Formula & Symmetry & System & Theory & Remark & Result \\
\hline
InAs/In0.3125Al0.3125Ga0.375Sb on In0.3125Ga0.6875P(110) & - & - & ML-HSE06 with spin–orbit coupling & this method failed a lab check & conduction-band edge of the second layer above that of the first layer 0.46 eV \\
Al & - & isolated Mn impurity & ML-r²SCAN & - & solution energy referenced to the solute's elemental chemical potential -0.61 eV \\
tetragonal CuSb2 & P41212, no. 92 & - & ML-r²SCAN & - & incompressibility 59 GPa \\
In0.1875Ga0.8125As/InAs0.375P0.625 on InP(001) & - & - & ML-HSE06 with spin–orbit coupling & this method failed a lab check & valence-band edge of the first layer above that of the second layer 0.30 eV \\
cubic FeLi9N6Os & P213, no. 198 & - & ML-r²SCAN & - & incompressibility 83 GPa \\
monoclinic La3N8Ta3 & P21/c, no. 14 & neutral tantalum vacancy (V_{Ta}), Ta-rich regime & ML-r²SCAN & - & defect formation enthalpy ΔH_f 8.44 eV \\
orthorhombic La5N2O14Y & Cmmm, no. 65 & - & ML-DD-r2SCANH & - & estimated energy gap 4.61 eV \\
IrSbSe & P213 & N on Se's site & ML-HSE06 & further charges may be stable & (0/-1) CTL above the VBM 0.74 eV \\
MgCo2S4 & Fd-3m & - & ML-PBEsol+U & - & static dielectric constant 11.9 \\
ML Bi2Te3 contacted by NiAl (110) & - & - & ML-r2SCAN+rVV10 with HSE06 band edges & this method failed a lab check & Schottky barrier to the conduction band -0.73 eV \\
hexagonal MgSe2Zr & P63/mmc, no. 194 & - & ML-r2SCAN+D4 & - & E_form -1.44 eV/atom \\
Ba0.5Pb0.5HfO3–KNbO3 heterointerface on LaScO3(001) & - & - & an ML model of a dielectric-dependent hybrid with spin–orbit coupling & this method failed a lab check & conduction-band edge of the second layer above that of the first layer -1.73 eV \\
triclinic Cl6CuFr & P-1, no. 2 & - & ML-r2SCAN+rVV10 & - & hole effective mass m_h* 4.0 m0 \\
Fm-3m Li2S(110) on P21/c Bi2O3(010) & - & - & ML-r2SCAN+rVV10 with HSE06 band edges & - & valence-band edge of the film above that of the substrate 0.21 eV \\
amorphous Sb14Ge3Se70Te13 & - & - & ML-HSE06 & a learned potential made the glass & estimated band gap E_g excluding band-tail states 1.55 eV \\
amorphous Si54La35Al11 oxide & - & - & ML-r²SCAN & a learned potential made the glass & total dielectric constant (electronic + ionic) 11.0 \\
Na solute in Mo at 400 K & - & - & ML-r²SCAN & - & Gibbs free energy of grain boundary segregation -1.24 eV \\
Ca24Hf3ZrSe32 & P-1 & interstitial Hf & ML-r2SCAN with HSE06 band edges & further charges may be stable & (+1/0) CTL above the VBM 2.33 eV \\
melt-quenched amorphous SiTaOxNy (Si:Ta = 64:36, O:N = 64:36) & - & - & ML-HSE06 & a learned potential made the glass & estimated bandgap energy with band tails included 3.26 eV \\
monoclinic Mg3SeTe2 & Cc, no. 9 & aluminum dopant on a magnesium site (Al_{Mg}) & ML-r2SCAN+rVV10 with HSE06 band edges & further charges may be stable & (+1/0) CTL above the VBM 2.88 eV \\
tetragonal AsCo5P & P4/mmm, no. 123 & - & ML-r²SCAN & - & estimated energy gap 0.00 eV \\
orthorhombic Ge6Sr5 & Cmmm, no. 65 & germanium vacancy migration, path: the easiest & ML-r2SCAN on a learned potential's paths & - & barrier height for migration 1.08 eV \\
Re(0001) on Ga2O3(11−20) (corundum structure) & - & - & ML-r2SCAN+rVV10 with HSE06 band edges & - & Schottky barrier to the conduction band 0.83 eV \\
orthorhombic AlGa2P3 & Cmc21, no. 36 & - & ML-r²SCAN & - & r2SCAN-BTE orientationally averaged lattice thermal conductivity at 300 K in the isotopically pure limit 54 W m⁻¹ K⁻¹ \\